{"formula": "YZnSbSe", "sg": "P4/nmm", "case": "neutral Sb vacancy, Sb-rich", "xc": "ML-r2SCAN", "formation enthalpy [eV]": 1.01}
{"formula": "Sr2Sc3Cu9Si4", "sg": "P4/mmm", "case": "neutral Sr vacancy, Sr-rich", "xc": "ML-r2SCAN", "formation enthalpy [eV]": 2.06}
{"formula": "PtGaIn", "sg": "F-43m", "case": "neutral Pt vacancy, Pt-rich", "xc": "ML-r2SCAN", "formation enthalpy [eV]": 1.93}
{"formula": "Sr2Mg2Zr3Hg6Pd", "sg": "P4/mmm", "case": "neutral vacancy on the Sr sublattice, Sr-rich", "xc": "ML-r2SCAN", "formation enthalpy [eV]": 2.23}
{"formula": "SmCuCd", "sg": "P-62m", "case": "neutral vacancy on the Cu sublattice, Cu-rich", "xc": "ML-r2SCAN", "formation enthalpy [eV]": 0.66}
{"formula": "Sc5NiIn4", "sg": "P21", "case": "neutral Ni vacancy, Ni-rich", "xc": "ML-r2SCAN", "formation enthalpy [eV]": 1.31}
{"formula": "Np2CaSnSe4", "sg": "I-42m", "case": "neutral vacancy on the Se sublattice, Se-rich", "xc": "ML-r2SCAN", "formation enthalpy [eV]": 3.78}
{"formula": "YMgIrPd", "sg": "F-43m", "case": "neutral vacancy on the Pd sublattice, Pd-rich", "xc": "ML-r2SCAN", "formation enthalpy [eV]": 1.20}
{"formula": "EuAuGe", "sg": "Imm2", "case": "neutral Ge vacancy, Ge-rich", "xc": "ML-r2SCAN", "formation enthalpy [eV]": 1.83}
{"formula": "CoNi5Pt6", "sg": "Immm", "case": "neutral vacancy on the Ni sublattice, Ni-rich", "xc": "ML-r2SCAN", "formation enthalpy [eV]": 1.19}
{"formula": "Li6CuB4O10", "sg": "P1", "case": "neutral vacancy on the O sublattice, O-rich", "xc": "ML-r2SCAN", "formation enthalpy [eV]": 4.80}
{"formula": "Ge3B7As3O7", "sg": "P3", "case": "neutral vacancy on the O sublattice, O-rich", "xc": "ML-r2SCAN", "formation enthalpy [eV]": 7.07}
{"formula": "Nb6RuIr", "sg": "Pm-3", "case": "neutral Ru vacancy, Ru-rich", "xc": "ML-r2SCAN", "formation enthalpy [eV]": 4.11}
{"formula": "Mn4ScC5", "sg": "I4/m", "case": "neutral vacancy on the C sublattice, C-rich", "xc": "ML-r2SCAN", "formation enthalpy [eV]": -0.05}
{"formula": "ZnSi4Au3", "sg": "Pnma", "case": "neutral Si vacancy, Si-rich", "xc": "ML-r2SCAN", "formation enthalpy [eV]": 0.88}
{"formula": "K2CeBiSe4", "sg": "P2/m", "case": "neutral vacancy on the K sublattice, K-rich", "xc": "ML-r2SCAN+rVV10", "formation enthalpy [eV]": 2.42}
{"formula": "Ba2V6O13", "sg": "C2/m", "case": "neutral O vacancy, O-rich", "xc": "ML-r2SCAN", "formation enthalpy [eV]": 4.39}
{"formula": "Ta3AlN", "sg": "Cmcm", "case": "neutral Ta vacancy, Ta-rich", "xc": "ML-r2SCAN", "formation enthalpy [eV]": 1.97}
{"formula": "Ac2MgSnO6", "sg": "P2_1/c", "case": "neutral vacancy on the Sn sublattice, Sn-rich", "xc": "ML-r2SCAN", "formation enthalpy [eV]": 10.56}
{"formula": "Ba4GeSe2", "sg": "I-42d", "case": "neutral vacancy on the Se sublattice, Se-rich", "xc": "ML-r2SCAN+rVV10", "formation enthalpy [eV]": 4.99}
{"formula": "MgPO3", "sg": "Cmcm", "case": "neutral vacancy on the Mg sublattice, Mg-rich", "xc": "ML-r2SCAN+U", "formation enthalpy [eV]": 6.16}
{"formula": "Al5O6(NbO4)", "sg": "P1", "case": "neutral vacancy on the O sublattice, O-rich", "xc": "ML-r2SCAN", "formation enthalpy [eV]": 6.08}
{"formula": "CaNb4O11", "sg": "P6_322", "case": "neutral vacancy on the O sublattice, O-rich", "xc": "ML-r2SCAN", "formation enthalpy [eV]": 4.60}
{"formula": "D022 WNi3", "case": "neutral vacancy on the W sublattice, W-rich", "xc": "ML-r2SCAN", "formation enthalpy [eV]": 2.14}
{"formula": "BaSc2Hf3O10", "sg": "P21/m", "case": "neutral Sc vacancy, Sc-rich", "xc": "ML-r2SCAN", "formation enthalpy [eV]": 13.44}
{"formula": "KNaCuP2O7", "sg": "P2_1/c", "case": "neutral vacancy on the O sublattice, O-rich", "xc": "ML-r2SCAN", "formation enthalpy [eV]": 4.00}
{"formula": "Ba3SnRu2O9", "sg": "C2/c", "case": "neutral vacancy on the O sublattice, O-rich", "xc": "ML-r2SCAN", "formation enthalpy [eV]": 3.48}
{"formula": "LaAuIn", "sg": "P-62m", "case": "neutral vacancy on the La sublattice, La-rich", "xc": "ML-r2SCAN", "formation enthalpy [eV]": 3.15}
{"formula": "Sr4Ga4Te9S3", "sg": "P-1", "case": "neutral S vacancy, S-rich", "xc": "ML-r2SCAN", "formation enthalpy [eV]": 2.52}
{"formula": "Cs2AuH2", "sg": "I4/mmm", "case": "neutral vacancy on the Au sublattice, Au-rich", "xc": "ML-r2SCAN", "formation enthalpy [eV]": 0.84}
{"formula": "CdPtO2", "sg": "Pmna", "case": "neutral vacancy on the O sublattice, O-rich", "xc": "ML-r2SCAN", "formation enthalpy [eV]": 3.00}
{"formula": "Li2CuSnS4", "sg": "I-42m", "case": "neutral vacancy on the Li sublattice, Li-rich", "xc": "ML-r2SCAN+rVV10", "formation enthalpy [eV]": 3.55}